All results below come from a machine-learned surrogate that estimates what the named method would give; none is a calculation or measurement. Some random noise has been added.

According to estimated r²SCAN, the interface segregation energy (lowest-energy interface site minus semiconductor bulk site) for one Ag atom in an interstitial position at the plane of contact between C49-TiSi2 and Ge(111) (remark: an idealized interface) equals about -1.7 eV.
Note that the estimated r²SCAN best-site segregation energy for a substitutional C atom at the interface of WGe2 (MoSi2 type) on Ge(111) (remark: an idealized interface) is -1.6 eV.
Result for the S_Si substitutional defect at the buried interface of a-Hf0.9Si0.1O1.45N0.36-covered SiGe(001) (remark: an idealized interface; a learned potential made the glass), estimated r²SCAN level, solute segregation energy (energy with the dopant at its preferred interface site less that with it in the semiconductor): -1.4 eV.
Based on estimated r²SCAN, the segregation energy (final minus initial energy as the dopant leaves the semiconductor interior for the best interface site) for the Nb_i defect at the ZrGe/Si(111) interface (remark: an idealized interface) is estimated at -1.7 eV.
Result for the Cu interstitial at an interface site in the a-Al0.6Nd0.4O1.5/Si(001) stack (remark: an idealized interface; a learned potential made the glass), estimated r²SCAN level, segregation energy per dopant atom: -0.21 eV.
Turning to the F_i defect located at the Si(111)/Pd2Ge boundary (remark: an idealized interface), the estimated r²SCAN segregation energy per atom (most stable interface position minus a position inside the semiconductor) amounts to about 0.5 eV.
The segregation energy per atom (most stable interface position minus a position inside the semiconductor) obtained with estimated r²SCAN for a single Zn atom replacing Si at the boundary between Si(001) and a film of RhSb (remark: an idealized interface) is -1.1 eV.
With exchange and correlation described by estimated r²SCAN, the segregation energy per atom (most stable interface position minus a position inside the semiconductor) for interstitial Cr at an interface site in the TiRh3/Si(001) stack (remark: an idealized interface) is about -1.26 eV.
With the estimated r²SCAN functional, the best-site segregation energy for the Zn-on-Ge substitution sitting between the NiSi film and the Ge(110) surface (remark: an idealized interface) works out to -0.8 eV.
According to estimated r²SCAN, the interfacial dopant segregation energy for Mn at an interstitial site at the Si(001) face beneath a layer of Y5Ge3 (remark: an idealized interface) equals -1.5 eV.
Turning to a single Ta interstitial sitting between the TiRh3 film and the SiGe(110) surface (remark: an idealized interface), the estimated r²SCAN dopant segregation energy amounts to -1.82 eV.
We report the estimated r²SCAN segregation energy (energy change on moving the dopant from inside the semiconductor to its most stable interface site) for Sn substituting for Ge at the interface that Ge(001) forms with YPd3 (remark: an idealized interface) as -0.1 eV.
The predicted segregation energy (minimum dopant energy over interface sites minus its energy within the semiconductor) for one F atom in an interstitial position at the junction of Cr3Ge (A15) and SiGe(001) (remark: an idealized interface), using estimated r²SCAN, is about -1.89 eV.
Using estimated r²SCAN, we find that the interface segregation energy (lowest-energy interface site minus semiconductor bulk site) for the As_Ge substitutional defect where a-Sc0.9Si0.1O1.55 meets Ge(001) (remark: an idealized interface; a learned potential made the glass) is about -0.32 eV.
